crystal  space group  system  theory  result
Nb₃Co₂Si₃IrPd₁₅  #2  -  ML-DFT-r2SCAN  DOS(E_F) 0.438 per eV per atom
VPrO₄  #141  -  ML-DFT-r2SCAN  F_vib(200 K) 58.2 meV per atom
Cu₂Ga₂Sc₂Sr₇O₁₈  #148  -  ML-PBEsol+U  optical polarizability 58.8 Å³ per formula unit
antiperovskite ZnNi₃C  -  neutral nickel vacancy (VNi), Ni-rich growth conditions  ML-DFT-r2SCAN  change in net magnetisation 0.00 Bohr magnetons